The following values are all machine-learning estimates of the named functional's results, rather than calculations or measurements. Some random noise has been added.

Applied to a pair of adjacent defects in Al2O3 (R-3c) comprising an extra Au atom between lattice sites and Bi substituting for O (remark: all defects neutral), estimated HSE06 gives the defect-pair binding energy as 1.2 eV.
For one Li atom in place of a host In atom directly beside interstitial Pd in InP (remark: all defects neutral), the estimated HSE06 defect-pair binding energy is about 1.4 eV.
Using estimated HSE06, we find that the complex binding energy (sum of the two neutral formation energies minus that of the neutral pair) for substitutional H on the O site and an extra Ru atom between lattice sites in adjacent positions in the rhombohedral LaAlO3 lattice is 4.0 eV.
Evaluating the pair binding strength (energy by which the neutral pair lies below its separate neutral constituents) for the Ni_Ce substitutional defect adjacent to the C_i defect in CeO2 with estimated HSE06 gives 3.6 eV.
Applied to the nearest-neighbour pair of Ge on the Zn sublattice and Hf occupying one In site in InGaZnO4, estimated HSE06 gives the binding energy (neutral pair relative to its separate neutral parts, positive if bound) as about 0.04 eV.
With the estimated HSE06 functional, the defect-pair binding energy for Pd on the Ti sublattice and a single Ti vacancy on neighbouring sites in SrTiO3 (I4/mcm) (remark: all defects neutral) works out to 0.58 eV.
For C substituting for Ge paired with the N interstitial at nearest-neighbour distance in GeO2 (P42/mnm), we find the estimated HSE06 pair binding strength (energy by which the neutral pair lies below its separate neutral constituents) to be 3.2 eV.
For the nearest-neighbour pair of the Sc-on-Si substitution and an extra Na atom between lattice sites in Si2N2O, the estimated HSE06 binding energy (energy released when two neutral defects form a neutral pair) is 5.7 eV.
This section concerns a single Sb atom replacing O in the first coordination shell of a vacant O site in GeO2 (P42/mnm), whose pairing energy (isolated neutral defects minus neutral pair, positive if bound) in estimated HSE06 is about 1.5 eV.
